ML-r2SCAN gives As₉Ge₄ [#63] a plasma energy of 2.77 eV.

ML-r²SCAN+rVV10 predicts that amorphous Mo42Zr30La28 oxide (remark: a learned potential made the glass) has an elastic modulus of 72 GPa.

ML-r2SCAN predicts that a Nb₃Zn/a-Al₂O₃ gate stack (remark: a learned potential made the glass) has an unrelaxed W_ad of 1.75 J/m².

ML-r2SCAN predicts that InGaO₃ [#15] has an ε(0) of 10.0.